All values below are estimates from a machine-learned model of what the named method would give, not calculations or measurements. Some random noise has been added.

Within ML-predicted HSE06, the binding energy E_b for neutral defects (> 0 is attractive) for O-site Cl next to O-site P in quartz-type GeO2 comes to about 2.92 eV.
The ML-predicted r2SCAN+rVV10 number for the relaxed work of adhesion of YF₃(001) (β-YF3 structure) coated with Ti(0001), with an amount of C equivalent to 0.58 ML at the boundary (remark: this method failed a lab check: a work of adhesion's change between two substrates) is 1.7 J/m2.
The ML-predicted HSE06 value of the E_bind for neutral pair from neutral constituents (positive if bound) for a F–Ta defect pair (F_Ge–Ta_Ge) in Ge is 2.23 eV.
If you need the binding energy of the complex (neutral defects, isolated defects minus complex) for Cl on Si's site next to Cr on Si's site in diamond cubic Si (Fd-3m), ML-predicted HSE06 gives about 2.2 eV.
Here the segregation energy (energy change on moving the dopant from inside the semiconductor to its most stable interface site) for S on a host lattice site at the interface of Si(111) with an overlayer of Ca₂N (relaxed from COD 2200084) (remark: an idealized interface) is given by ML-predicted r²SCAN as -2.6 eV.
ML-predicted r²SCAN puts the interfacial segregation energy for Co at an interstitial site at the interface between Au₂Ga and Si(110) (remark: an idealized interface) at -1.09 eV.
At the ML-predicted r²SCAN level, the interfacial segregation energy (energy at the preferred interface site, taking the semiconductor interior as zero) for Zn at an interstitial site at the interface of Hf₅Si₃ on SiGe(110) (remark: an idealized interface) is -1.76 eV.
The predicted pair dissociation energy (energy needed to split the neutral pair into isolated neutral defects) for the nearest-neighbour pair of the Na adatom and the Te-on-Se substitution in 1L-MoSe₂, using ML-predicted HSE06, is 0.5 eV.
For the complex formed by the Pd interstitial and the W interstitial in HfO4Zr (Pc, ordered mixed crystal), the complex binding energy for neutral defects (> 0 is attractive) expected from ML-predicted HSE06 is 1.6 eV.
For a complex of the Si-on-S substitution and the F_S substitutional defect at nearest-neighbour separation in 1L-MoS₂, the association energy (energy released on pairing, with all species neutral) at the ML-predicted HSE06 level of theory is 1.25 eV.
The ML-predicted HSE06 result for the binding energy Eb (neutral defects, positive if bound) of a complex of Mn on a lattice site and vanadium at an interstitial site in silicon is 2.8 eV.
The ML-predicted r2SCAN+rVV10 value of the relaxed work of separation (cost per unit area of detaching the film, with the impurity on the more favourable face) for MgF₂(110) (rutile structure) covered first with Ti at 12.6 atoms per nm² and then with Ga(010) (remark: this method failed a lab check: a work of adhesion's change between two substrates) is 0.8 J/m2.
